ML-estimated formation energy of PrSCl at 300 K: -2.60 eV/atom
Yes — the room-temperature ML-estimated formation enthalpy of MgMn is 0.03 eV atom⁻¹.
RT ML-estimated band gap of GeBrF7: 4.07 eV
We note that Sc2Cs3Li3F12 has an ML-estimated volume per atom of 16.29 Å³.
# room-temperature ML-estimated dielectric constant ε_∞ for CsScO2
value = '3.7'
Sample: SmIr2P2. Known ML-estimated Debye θ: 330 K.
Thanks — so H8C4SeBr4O2 has an ML-estimated volume per atom of 14.56 Å³, right?
ML-estimated atomic volume Ω of Na11Zn2Ga3As8 at 300 K: 23.2 Å^3